Surrogate-model predictions

- P63/mmc Lu(10-11) on P63/mmc K3Sb(0001): ML-estimated r²SCAN+rVV10 (remark: this method failed a lab check: work of separation) interface separation energy 0.66 J/m2
- orthorhombic VB(010) deposited on tetragonal CrO<sub>2</sub>(100): ML-estimated r²SCAN+rVV10 interface separation energy 3.84 J/m2
- C2/m Nb6C5(021) on Fdd2 PtF4(010): ML-estimated r²SCAN+rVV10 (remark: this method failed a lab check: work of separation) interface separation energy 4.65 J/m2
- P6/mmm YbSi2(10-11) on Pm-3m YbIn(100): ML-estimated r²SCAN+rVV10 interface separation energy 1.68 J/m2